Estimated by a model fitted to DFT

WSe2, 0 state of P atom at an interstitial site, bulk 2H by ML-estimated HSE06 → migration barrier 1.06 eV
tetragonal ZrO2, interstitially diffusing Fe carrying total charge +2 by surrogate r2SCAN → energy barrier for diffusion (excluding formation) 2.31 eV
SiC (F-43m), H_Si bound to a nearest-neighbour Si vacancy with charge +1, 3C by estimated r2SCAN → rate-limiting migration barrier 3.05 eV
ZnS (F-43m), 0 state of interstitial Mo atoms, zinc-blende by ML-estimated HSE06 → migration barrier 1.12 eV
orthorhombic Si₂N₂O, migration of the vanadium interstitial, q = 0 by ML-estimated HSE → migration barrier 0.63 eV
Ga2O3 (C2/m), +1 state of B in interstitial configuration, β-phase by estimated r2SCAN → kinetic barrier to long-range diffusion 1.27 eV
SnO (P4/nmm), Te_O with a neighbouring V_O in the 0 charge state, tetragonal by estimated r2SCAN → migration barrier 2.4 eV
Y3Al5O12 (Ia-3d), Bi in interstitial configuration in charge state +3, garnet by ML-estimated r2SCAN → long-range migration barrier 1.55 eV